# Neural-network predictions for materials that may not exist (not simulated directly)

Formula & Space group & Case & Method & Ionization potential (IP) [eV] \\
\hline
Ba(O2)2 & P42/mnm & (310) surface, from the bulk band edges & ML-HSE & 5.88 \\
EuBi2O4Cl & P4/mmm & (001) surface, from the bulk band edges & ML-r²SCAN & 6.79 \\
orthorhombic ordered Mg0.5Zn0.5Se (010) & Pmn2_1, #31 & from the bulk band edges & ML-r2SCAN+rVV10 & 6.38 \\
GeVO(PO4) & P-1 & (010) surface, from the bulk band edges & ML-HSE & 6.13 \\
hexagonal UTe4P4Se8 (10-10) & P6_3cm, #185 & from the bulk band edges & ML-r2SCAN+rVV10 & 5.47 \\
rhombohedral Na4Pu3AsS8 (10-11) & R-3m, #166 & from the bulk band edges & ML-HSE & 5.22 \\
monoclinic Cd2Si2AsP3 (210) & C2, #5 & from the bulk band edges & ML-HSE & 5.70 \\
Mg4(BH4)(BO3)2F & C2 & (100) surface, from the bulk band edges & ML-HSE & 7.65 \\
tetragonal AsMoO4 (100) & I4_1md, #109 & from the bulk band edges & ML-r2SCAN+U & 5.71 \\
Ga2Ti4O11 & P-1 & (001) surface, from the bulk band edges & ML-HSE & 8.02 \\
rhombohedral Sc6WO12 (10-11) & R-3, #148 & from the bulk band edges & ML-HSE & 7.94 \\
monoclinic C12H15NO (122) & P2_1, #4 & from the bulk band edges & ML-r²SCAN & 5.46 \\
AgYP2Te6 & P-31c & (0001) surface, from the bulk band edges & ML-r2SCAN+rVV10 & 5.42 \\
tetragonal AgCl (001) & P4/nmm, #129 & from the bulk band edges & ML-r2SCAN+rVV10 & 6.30 \\
Y2(ZrN2)3 & R-3c & (11-20) surface, from the bulk band edges & ML-r²SCAN & 3.35 \\
orthorhombic YSb3S6 (230) & Pmn2_1, #31 & from the bulk band edges & ML-r2SCAN+rVV10 & 5.77 \\